Estimates from a network trained on simulations for materials that may not exist (not simulated directly):

| crystal | symmetry | case | theory | remark | result |
|---|---|---|---|---|---|
| glassy Nb$_3$H (1.858 g/cm3) | - | - | ML-r2SCAN+rVV10 | a learned potential made the glass | Young's modulus of elasticity 113 GPa |
| trigonal Ba$_5$Pt$_2$O$_9$ | P321 | H interstitial (H$_{\mathrm{i}}$) | ML-r2SCAN with HSE06 band edges | further charges may be stable | transition level ε(−/0) measured from the VBM 2.11 eV |
| tetragonal ScSbAl$_4$ | I4/mmm | - | ML-r²SCAN | - | shear modulus μ 46.6 GPa |
| C2/m AlNbO4(20-1) on R-3 MgTiO3(01-12) | - | - | ML-r2SCAN+rVV10 with HSE06 band edges | - | valence band discontinuity ΔE$_v$ (positive if higher in AlNbO$_4$) 0.75 eV |
| bilayer TaTe4Br | - | - | ML-r2SCAN+rVV10 | this method failed a lab check | work of adhesion (W$_{ad}$) 0.300 J/m^2 |
| orthorhombic CsTmCdTe$_3$ | Cmcm | Cd antisite on the Cs site (Cd$_{\mathrm{Cs}}$) | ML-HSE | further charges may be stable; 4f levels left out | transition level ε(−/0) measured from the VBM 0.94 eV |
| glassy As-S-Si-Ge (38 at.% S, 9 at.% Si and 8 at.% Ge, balance As) | - | - | an ML model of a learned potential | - | mass density (ρ) 3.24 g/cm3 |
| Sc2V2C3 | C2/m | (20-1) surface | ML-BEEF-vdW, on RPBE's structures | - | OOH adsorption energy (BEEF-vdW) 1.41 eV |
| monoclinic ScAl$_3$Se$_6$ | C2/m | - | ML-r²SCAN | - | κ$_L$ (avg., isotopically pure, 300 K, r2SCAN-BTE) 3.6 W m⁻¹ K⁻¹ |
| interface between IrW and alumina | - | - | ML-r²SCAN | a learned potential made the glass; this method failed a lab check | metal gate effective work function 4.47 eV |
| RaLaZr36O40 | Cmm2 | - | ML-r2SCAN, quasi-harmonic to first order | - | r²SCAN orientation-averaged coefficient of linear thermal expansion at 300 K 7.1 ppm/K |
| glassy Se-Te-Ga (34 at.% Te and 24 at.% Ga, balance Se) | - | - | ML-r2SCAN with HSE06's shift | a learned potential made the glass; this method failed a lab check | predicted Tauc gap 0.85 eV |
| glassy Se-Ge-Si-As (31 at.% Ge, 12 at.% Si and 11 at.% As, balance Se) | - | - | ML-r2SCAN+rVV10 | a learned potential made the glass | ΔE$_f$ -0.15 eV/atom |
| fcc copper(110)/PbFCl-type lanthanum fluorosulfide (001) | - | - | ML-r2SCAN+rVV10 with HSE06 band edges | this method failed a lab check | n-type SBH -0.17 eV |
| amorphous SiO$_2$/HfO$_2$ stack with an oxide layer whose cations are 50% gallium and 50% scandium | - | - | ML-r²SCAN | a learned potential made the glass; this method failed a lab check; the HfO2 is largely crystalline | V$_{th}$ shift -0.034 V |
| triclinic CuCaWMoO$_8$ | P-1 | neutral vacant O site (Va$_{\mathrm{O}}$), O-rich | ML-r²SCAN | - | defect formation energy 2.82 eV |
| MgTe$_{0.4375}$S$_{0.5625}$/Al$_{0.375}$Ga$_{0.625}$As$_{0.5625}$Sb$_{0.4375}$ heterojunction, coherently strained to (110)-oriented InP | - | - | ML-HSE06+SOC | this method failed a lab check | valence band discontinuity ΔE$_v$ (positive if higher in MgS$_{0.5625}$Te$_{0.4375}$) -1.34 eV |
| glassy SiScAlYON (20.2 at.% Si, 9.9 at.% Sc, 6.5 at.% Al, 1.5 at.% Y, 51.4 at.% O and 10.5 at.% N) | - | - | ML-r²SCAN | a learned potential made the glass | formation energy E$_f$ -2.83 eV/atom |
| hafnium nitride/boron phosphide (110) Schottky junction | - | - | ML-r²SCAN | - | interfacial energy γ 1.70 J/m^2 |
| hexagonal Sr$_6$GaN$_5$ | P6$_3$/mcm | (10-11) surface plane, from the bulk band edges | ML-HSE | - | E$_{vac}$ − E$_{VBM}$ 2.71 eV |
| NdZr3F15 | R3m | - | ML-HSE | 4f levels left out | predicted band gap 8.31 eV |
| fcc nickel(110)/zinc-blende zinc telluride (100) | - | - | ML-r2SCAN+rVV10 with HSE06 band edges | this method failed a lab check | n-type SBH 1.52 eV |
| Mg(0001) on KBr(110) (rock salt structure) | - | - | ML-r2SCAN+rVV10 with HSE06 band edges | - | n-type SBH 1.89 eV |
| indium monoselenide (0001) (P6$_3$/mmc) deposited on hexagonal silicon nitride (0001) | - | - | ML-r2SCAN+rVV10 with HSE06 band edges | - | valence band discontinuity ΔE$_v$ (positive if higher in InSe) -0.07 eV |
| orthorhombic K$_2$Cu$_2$S$_3$ | Pnma | (001) surface plane | ML-r²SCAN | - | electron work function 3.13 eV |
| orthorhombic Ta$_5$VMo$_4$ | Pmmm | - | ML-r²SCAN | - | formation energy -0.14 eV/atom |
| tetragonal La$_2$B$_2$Pt | P4mm | - | ML-r²SCAN | - | predicted band gap 0.00 eV |
| SeCoSi | P4/nmm | (001) surface | ML-RPBE | - | adsorption energy of OH calculated with the RPBE functional 1.29 eV |
| 1L WSSe (S side down) in contact with iridium(111) | - | - | ML-r2SCAN+rVV10 | - | work of separation without relaxation 1.19 J/m^2 |
| cubic CaMn$_3$O$_4$ | Pm-3n | (111) surface plane, from the bulk band edges | ML-r2SCAN+U | - | E$_{vac}$ − E$_{VBM}$ 3.56 eV |
| monoclinic Sr$_6$Sb$_2$SiSe | P2$_1$/c | - | ML-r2SCAN+rVV10 | - | formation energy -1.20 eV/atom |
| orthorhombic SrMnO$_3$ | Pnma | at 300 K | ML-r2SCAN+U | - | κ$_L$ (isotopically pure) 6.4 W m⁻¹ K⁻¹ |